These calculated values have been blurred a little, so none is exact

We ran approximate HSE06 on the H interstitial directly beside Mg substituting for Al in corundum (Al2O3) and found that its energy of the 0/-2 transition above the valence band top is 6.11 eV. We ran approximate HSE06 on a complex of carbon on the nitrogen site and a zinc atom occupying an aluminum site in 2H-AlN (remark: C_N–Zn_Al(+4) can rearrange into a lower defect; C_N–Zn_Al(+4) may not be converged; C_N–Zn_Al(+3) has rearranged away from the named sites) and found that its transition level above valence band (+4/+3) is 0.77 eV. When the Al_Hf-Ga_Hf pair in HfZrO4 (space group Pc) (an ordered alloy) is calculated with approximate HSE06 (remark: some electrons of Al_Hf–Ga_Hf(-4) may be the host's own; Al_Hf–Ga_Hf(-4) may not be converged), the -2/-4 charge-state transition energy above the VBM is 5.37 eV. We ran approximate HSE06 on Ga substituting for Si and one Li atom in an interstitial position on neighbouring sites in α-quartz SiO2 (space group P3221) (remark: Ga_Si–Li_i(-2) can rearrange into a lower defect; the host may rearrange around Ga_Si–Li_i(-2); some electrons of Ga_Si–Li_i(-2) may be the host's own; Ga_Si–Li_i can rearrange into a lower defect) and found that its E(0/-2) − E_VBM is 7.27 eV. We ran approximate HSE06 on La at a Hf site in ferroelectric orthorhombic HfO2 (remark: the host may rearrange around La_Hf(+1)) and found that its +1/0 thermodynamic level (from VBM) is 0.83 eV. We ran approximate HSE06 on Hf on Ga's site next to Zn on Ga's site in β-Ga2O3 and found that its +1/0 level relative to the VBM is 0.31 eV. We ran approximate HSE06 on P on Si's site next to interstitial H in β-Si3N4 and found that its +2/0 thermodynamic level (from VBM) is 2.18 eV. We ran approximate HSE06 on F substituting for O paired with a H interstitial in bixbyite Sc2O3 and found that its -1/-2 level relative to the VBM is 5.87 eV. When a N atom occupying a Se site paired with a N atom occupying a Se site in 2H-WSe2 is calculated with approximate HSE06 (remark: N_Se–N_Se(-1) has its parts in two layers), the 0/-1 charge-state transition energy above the VBM is 0.62 eV. We ran approximate HSE06 on P at a site normally held by N immediately neighbouring P on the N sublattice in wurtzite GaN (space group P63mc) and found that its transition level above valence band (+2/0) is 0.55 eV. We ran approximate HSE06 on S in place of one C atom beside B at a C site in C (space group Fd-3m) and found that its 0/-1 level relative to the VBM is 4.72 eV. We ran approximate HSE06 on N at a site normally held by O next to N substituting for O in monoclinic ZrO2 (space group P21/c) and found that its transition level above valence band (+1/-2) is 2.61 eV. When B on Si's site in 3C-SiC is calculated with approximate HSE06, the 0/-1 thermodynamic level (from VBM) is 0.88 eV. When the Ge monovacancy directly beside H at an interstitial site in SiGe, ordered as zinc blende (the real alloy is random) is calculated with approximate HSE06 (remark: v_Ge–H_i(-2) can rearrange into a lower defect; v_Ge–H_i(-3) can rearrange into a lower defect; at or just beyond a band edge in HSE06), the thermodynamic -2/-3 level above the valence band is 1.36 eV.